ML estimates for possibly hypothetical materials (not calculations).

## a-Ge41As25Te34 (at.%)
ML-r2SCAN+rVV10 results
remark: a learned potential made the glass
density: 5.3 g/cm³

## a-Bi2O3–P2O5–MgO–SrO (68.1 mol% Bi2O3, 8.8 mol% P2O5, 12.4 mol% MgO, 10.6 mol% SrO)
ML-r2SCAN+rVV10 results
remark: a learned potential made the glass
density: 7.6 g/cm³

## amorphous As43Se26Te21Ge10
ML-r2SCAN+rVV10 results
remark: a learned potential made the glass
density: 4.8 g/cm³

## a-SiO2–P2O5–B2O3 (88.9 mol% SiO2, 8.9 mol% P2O5, 2.2 mol% B2O3)
ML-r2SCAN+rVV10 results
remark: a learned potential made the glass
density: 2.3 g/cm³

## amorphous Si52Ca24B24 oxide
ML-r2SCAN+rVV10 results
remark: a learned potential made the glass
density: 2.5 g/cm³

## amorphous Ni58La21Ir21
ML-r2SCAN meta-GGA results
remark: a learned potential made the glass
density: 10.5 g/cm³

## a-Hf0.37La0.31Al0.25Zr0.07O1.29N0.28
ML-r2SCAN+rVV10 results
remark: a learned potential made the glass
density: 6.8 g/cm³

## a-HfO2–ZrO2–Ta2O5–Al2O3 (66.3 mol% HfO2, 21.3 mol% ZrO2, 8.4 mol% Ta2O5, 3.9 mol% Al2O3)
ML-r2SCAN+rVV10 results
remark: a learned potential made the glass
density: 8.2 g/cm³